Surrogate-model predictions

When Al on the Ti sublattice in the first coordination shell of Sn on the Sr sublattice in antiferrodistortive SrTiO3 is calculated with estimated HSE06, the binding energy (Fermi level at the conduction band's bottom) is 0.01 eV.

When Ti substituting for B next to W in place of one B atom in zinc-blende BN is calculated with estimated HSE06, the binding energy (positive if they attract) (Ti_B(+1) + W_B(+3) → Ti_B–W_B(+4)) is -1.77 eV.

We ran surrogate HSE06 on the Fe_Si-O_i pair in alpha-quartz SiO2 in P3221 and found that its neutral complex dissociation energy is 1.6 eV.

When interstitial H in the first coordination shell of substitutional Ta on the La site in hexagonal La2O3 is calculated with ML-HSE06, the fixed-charge binding energy (q = -1) is 0.28 eV.

When a single N interstitial and the Zr monovacancy side by side in monoclinic ZrO2 in P21/c is calculated with ML-HSE06, the binding energy (attraction positive) for v_Zr(0) + N_i(+3) → v_Zr–N_i(+3) is 3.14 eV.

When the Be_Ga-Ta_Ga pair in β-Ga2O3 is calculated with ML-HSE06, the binding energy (positive if they attract) (between neutral defects) is 3.24 eV.

When interstitial Li immediately neighbouring an interstitial Cu atom in monoclinic HfO2 in P21/c is calculated with estimated HSE06, the binding energy at E_F = the conduction band's bottom is 0.32 eV.

When the nearest-neighbour pair of the F_Se substitutional defect and a vacancy left by a missing Se atom in zinc-blende ZnSe is calculated with surrogate HSE06, the binding energy when E_F lies at the valence band's top is -0.29 eV.

We ran estimated HSE06 on one Nb atom in place of a host Sn atom and one P atom in place of a host O atom side by side in rutile SnO2 and found that its neutral complex dissociation energy is 1.35 eV.

We ran ML-HSE06 on substitutional Br on the Ge sublattice paired with a Mn atom at an interstitial site in zinc-blende SiGe in F-43m (an ordered alloy) and found that its E_B (neutral) is 1.31 eV.

When interstitial Ni beside a Zn atom occupying a Ga site in wurtzite GaN is calculated with surrogate HSE06, the reaction energy gain for Zn_Ga(-1) + Ni_i(+1) → Zn_Ga–Ni_i(0) is 0.95 eV.

When Ge on Hf's site next to interstitial H in HfSiO4 in I41/amd is calculated with surrogate HSE06, the binding energy (positive if they attract) (Ge_Hf(-2) + H_i(-1) → Ge_Hf–H_i(-3)) is -0.23 eV.

We ran estimated HSE06 on interstitial Mn next to interstitial Na in rutile GeO2 and found that its binding energy in the neutral charge state is 0.43 eV.

We ran estimated hybrid DFT (HSE06) on a pair made of Sr incorporated on the Ga sublattice and the vanadium interstitial in IGZO in P2/m, No. 10 (ordered alloy) and found that its binding energy (positive if they attract) (Sr_Ga(-1) + vanadium_i(+3) → Sr_Ga–vanadium_i(+2)) is 1.44 eV.

We ran ML-HSE06 on a nearest-neighbor pair of a C_i interstitial and substitutional S on the As sublattice in cubic GaAs and found that its binding energy when E_F lies at the conduction band's bottom is 1.02 eV.

When the Na_Zr-Si_Zr pair in HfZrO4 in Pc (an ordered alloy) is calculated with ML-HSE06, the binding energy evaluated at the conduction band's bottom is -0.32 eV.